Estimates, from a fitted model

Columns: ML-estimated band gap [electron-volts]; ML-estimated formation enthalpy [eV/atom]
Br<sub>6</sub>Mn<sub>3</sub>S<sub>2</sub>Zr | 2.7, -1.32
ZrOSe | 2.3, -2.68
As2N0.2C0.8 [Pa-3] | 1.6, 0.48
Li<sub>11</sub>Tl<sub>4</sub>NO<sub>10</sub> | 2.5, -1.52
FeBr<sub>3</sub>O<sub>9</sub> | 2.5, -0.25
ZnBiSb2H4NO8 | 3.1, -1.17
Sn<sub>0.1</sub>SPb<sub>0.9</sub> | 0.51, -0.50
Ba<sub>0.1</sub>Ca<sub>0.9</sub>Te | 3.5, -1.90
Zn<sub>0.4</sub>Mg<sub>0.6</sub>Ga<sub>2</sub>O<sub>4</sub> | 4.8, -2.39
K2BaSe4Ge | 2.8, -1.36
AgBi(SnTe<sub>3</sub>)<sub>2</sub> | 0.27, -0.21
CoY<sub>2</sub>Se<sub>4</sub> | 1.2, -1.58
KAsCdS3 | 2.5, -0.74
Zn2.69Cd0.31P2 | 1.2, -0.34
Cs<sub>2</sub>La<sub>7</sub>H<sub>5</sub>O<sub>14</sub> | 5.1, -2.85
AlPW<sub>0.9</sub>Mo<sub>0.1</sub>O<sub>7</sub> | 3.8, -2.56
Be<sub>0.2</sub>SeZn<sub>0.8</sub> [F-43m] | 3.1, -0.88
HTe2Ga | 2.0, -0.26
H17Se2N17 | 3.6, 0.15
GeS<sub>0.82</sub>Se<sub>0.18</sub> | 1.5, -0.33
BaLa<sub>2</sub>Hf<sub>5</sub>O<sub>14</sub> | 5.2, -3.83
BaPrMgO<sub>3</sub> | 3.8, -3.09
Cs<sub>3</sub>Nb<sub>2</sub>As<sub>0.96</sub>P<sub>0.04</sub>Se<sub>11</sub> | 1.4, -0.82
BaP<sub>2</sub>O<sub>4</sub> | 5.7, -2.62